Properties predicted by machine learning for materials that may not exist:

## AgAlS2 (silver aluminum sulfide) in I-42d, #122
ML-DFT-r2SCAN results
direction-averaged coefficient of linear thermal expansion (CLTE) at 300 K: 6.3 ppm/°C